Predictions of a model fitted to DFT (not first-principles results)

ML-r²SCAN+rVV10 on a learned potential's paths run on tetragonal ZrRa2S4 (space group I4/mmm, #139), Ra vacancy (V_Ra) diffusion, ion charge: 2, path: the easiest finished: migration barrier = 1.0 eV
ML-r²SCAN on a learned potential's paths run on tetragonal MnZnP2 (space group I-42d, #122), Zn vacancy (V_Zn) diffusion, ion charge: 2, path: the easiest finished: migration barrier = 0.8 eV
ML-HSE06 on a learned potential's paths run on orthorhombic Al2CuNaS4 (space group Pmn2_1, #31), Na_i migration, ion charge: 1, path: the easiest finished: migration barrier = 0.2 eV
ML-HSE06 on a learned potential's paths run on Cu2MnSiTeSe3 (space group Cm), Cu migration by the interstitial mechanism, charge: 1, path: the easiest finished: migration barrier = 0.2 eV
ML-r²SCAN+rVV10 on a learned potential's paths run on In3AlAs4 (space group P-43m), In migration by the interstitial mechanism, charge: 3, path: the easiest finished: migration barrier = 0.8 eV
ML-r²SCAN on a learned potential's paths run on triclinic Au3CuGa3InK8 (space group P1, #1), Ga vacancy (V_Ga) diffusion, path: the easiest finished: migration barrier = 1.2 eV
ML-r²SCAN on a learned potential's paths run on monoclinic Ag7NbSe3S3 (space group Cm, #8), Nb vacancy (V_Nb) diffusion, ion charge: 2, path: the easiest finished: migration barrier = 1.3 eV
ML-r²SCAN on a learned potential's paths run on tetragonal CuY2O4 (space group P4/ncc, #130), O_i migration, ion charge: -2, path: the easiest finished: migration barrier = 1.0 eV
ML-HSE06 on a learned potential's paths run on cubic ordered Cd0.875Zn0.125Te (space group F-43m, #216), Te_i migration, path: the easiest finished: migration barrier = 0.3 eV
ML-r²SCAN on a learned potential's paths run on orthorhombic Sc2O3 (space group Fddd, #70), Sc vacancy (V_Sc) diffusion, ion charge: 3, path: the easiest finished: migration barrier = 1.9 eV
ML-r²SCAN on a learned potential's paths run on Ba2BiTe4 (space group C2/m), Te migration by the vacancy mechanism, path: the easiest finished: migration barrier = 0.6 eV
ML-r²SCAN on a learned potential's paths run on orthorhombic Nb2RaO6 (space group Pbam, #55), Ra_i migration, ion charge: 2, path: the easiest finished: migration barrier = 2.7 eV
ML-r²SCAN+rVV10 on a learned potential's paths run on monoclinic Ni5RhBa12 (space group C2/m, #12), Ba vacancy (V_Ba) diffusion, path: the easiest finished: migration barrier = 0.5 eV
ML-r²SCAN+rVV10 on a learned potential's paths run on orthorhombic Cr3CuS5 (space group Pna2_1, #33), S_i migration, path: the easiest finished: migration barrier = 0.4 eV
ML-HSE06 on a learned potential's paths run on Na2HgCdBr6 (space group R3), Br migration by the vacancy mechanism, charge: -1, path: the easiest finished: migration barrier = 0.5 eV
ML-HSE06 on a learned potential's paths run on tetragonal Bi6Te4S2O3 (space group P4/nmm, #129), O vacancy (V_O) diffusion, ion charge: -2, path: the easiest finished: migration barrier = 0.7 eV